# A fitted model's guesses for known or invented materials (not simulated directly)

ML-r2SCAN with HSE06 band edges run on YNi3 on AlGaN2(0001) (remark: this method failed a lab check) finished: n-type Schottky barrier height = 1.61 eV